Estimated by a model fitted to DFT

Bi (0001) in contact with C54-type TiSi$_2$ (010) was studied in ML-estimated r²SCAN+rVV10 (remark: this method has passed no lab check, and failed one on pairs that react), where its work of separation equals 0.93 J/m².
Within ML-estimated r²SCAN+rVV10, hexagonal AuSn (10$\bar{1}$0) on a rhombohedral GeSb$_2$Te$_4$ (0001) substrate (remark: this method failed a lab check: work of separation) is found to have a work of separation of 0.47 J/m².
Within ML-estimated r²SCAN+rVV10, hexagonal LaZn$_5$ (10$\bar{1}$0) on a trigonal Li$_2$CeP$_2$ (0001) substrate (remark: this method failed a lab check: work of separation) is found to have a work of separation of 1.28 J/m².
Within ML-estimated r²SCAN+rVV10, orthorhombic FeAl$_6$ (001) on an α-Ta (111) substrate is found to have a work of separation of 4.3 J/m².
monoclinic Ni$_3$Sn$_4$ (100) on a tetragonal NbP (001) substrate was studied in ML-estimated r²SCAN+rVV10, where its work of separation equals 3.81 J/m².
Cd(0001) on NbC(110) (rock salt structure) was studied in ML-estimated r²SCAN+rVV10 (remark: this method has passed no lab check, and failed one on pairs that react), where its work of separation equals 2.12 J/m².
Within ML-estimated r²SCAN+rVV10, hexagonal TaSi$_2$ (0001) on a hexagonal V$_2$AlC (0001) substrate is found to have a work of separation of 5.82 J/m².
hexagonal Mg (0001) on a trigonal La$_2$O$_2$S (0001) substrate was studied in ML-estimated r²SCAN+rVV10 (remark: this method failed a lab check: work of separation), where its work of separation equals 0.69 J/m².
Within ML-estimated r²SCAN+rVV10, orthorhombic Cu$_2$GeTe$_3$ (010) on a WC-type MoP (0001) substrate is found to have a work of separation of 2.75 J/m².
pyrochlore Bi$_2$Ir$_2$O$_7$ (110) on a rhombohedral GeTe (11$\bar{2}$0) substrate was studied in ML-estimated r²SCAN+rVV10 (remark: this method failed a lab check: work of separation), where its work of separation equals 1.16 J/m².
B2 ErMg (110) on a ferroelectric orthorhombic HfO$_2$ (100) substrate was studied in ML-estimated r²SCAN+rVV10 (remark: this method failed a lab check: work of separation), where its work of separation equals 2.01 J/m².
Within ML-estimated r²SCAN+rVV10, cubic CaO (100) on a tetragonal AlInP$_2$ (100) [zincblende (110)] substrate is found to have a work of separation of 0.84 J/m².
cubic K$_2$Se (111) on a cubic Si (100) substrate was studied in ML-estimated r²SCAN+rVV10, where its work of separation equals 0.63 J/m².
Within ML-estimated r²SCAN+rVV10, hexagonal ScTe (10$\bar{1}$0) on an orthorhombic HfTe$_5$ (010) substrate is found to have a work of separation of 0.47 J/m².
Within ML-estimated r²SCAN+rVV10, cubic Ir (111) on a trigonal AgScSe$_2$ (10$\bar{1}$2) substrate (remark: this method failed a lab check: work of separation) is found to have a work of separation of 1.87 J/m².
Within ML-estimated r²SCAN+rVV10, α-Ti$_3$AlC$_2$ (0001) on an InSe (0001) [P6$_3$/mmc] substrate (remark: this method failed a lab check: work of separation) is found to have a work of separation of 2.38 J/m².
Within ML-estimated r²SCAN+rVV10, MAX-phase Ti$_2$AlN (0001) on a hexagonal Ta$_2$GaC (0001) substrate is found to have a work of separation of 5.81 J/m².
tetragonal TiH$_2$ (101) on a hexagonal SrAg$_5$ (0001) substrate was studied in ML-estimated r²SCAN+rVV10, where its work of separation equals 1.5 J/m².
Within ML-estimated r²SCAN+rVV10, cubic TaN (100) on a loellingite FeAs$_2$ (101) substrate (remark: this method failed a lab check: work of separation) is found to have a work of separation of 2.6 J/m².
Within ML-estimated r²SCAN+rVV10, tetragonal V$_3$B$_2$ (201) on a tetragonal NbP (101) substrate is found to have a work of separation of 4.34 J/m².
P42/mnm Bi2MgO6(101) on Pmmn CrSBr(001) was studied in ML-estimated r²SCAN+rVV10, where its work of separation equals 0.33 J/m².
Within ML-estimated r²SCAN+rVV10, cubic ZnAl$_2$O$_4$ (100) on an orthorhombic PbZrO$_3$ (001) substrate is found to have a work of separation of 2.25 J/m².
cubic Laves phase HfMo$_2$ (111) on a hexagonal Ti$_2$GaC (0001) substrate was studied in ML-estimated r²SCAN+rVV10, where its work of separation equals 5.48 J/m².
R-3m PdCoO2(01-15) on Fm-3m NaF(100) was studied in ML-estimated r²SCAN+rVV10 (remark: this method failed a lab check: work of separation), where its work of separation equals 0.51 J/m².
pyrite-type CuS$_2$ (110) on a cubic NiMnSb (110) substrate was studied in ML-estimated r²SCAN+rVV10, where its work of separation equals 2.13 J/m².
Within ML-estimated r²SCAN+rVV10, cubic ScAl$_3$ (100) on an orthorhombic ZrSi (010) substrate is found to have a work of separation of 2.65 J/m².
hexagonal CdSe (11$\bar{2}$0) on a tetragonal CaMoO$_4$ (112) substrate was studied in ML-estimated r²SCAN+rVV10, where its work of separation equals 0.57 J/m².
tetragonal BaTiO$_3$ (110) on an orthorhombic SrGd$_2$O$_4$ (001) substrate was studied in ML-estimated r²SCAN+rVV10, where its work of separation equals 1.96 J/m².
rhombohedral AgScO$_2$ (01$\bar{1}$2) on a wurtz-kesterite Ag$_2$ZnSiS$_4$ (010) substrate was studied in ML-estimated r²SCAN+rVV10, where its work of separation equals 0.87 J/m².
B2 TiTc (100) on an antifluorite Ir$_2$P (100) substrate was studied in ML-estimated r²SCAN+rVV10, where its work of separation equals 5.4 J/m².
Within ML-estimated r²SCAN+rVV10, Fm-3m ZrB12(100) on Pa-3 SrN2O6(100) (remark: this method failed a lab check: work of separation) is found to have a work of separation of 0.91 J/m².
Within ML-estimated r²SCAN+rVV10, Pnma Pt2Ge3(100) on P21/c SrBiO3(10-1) (remark: this method failed a lab check: work of separation) is found to have a work of separation of 2.17 J/m².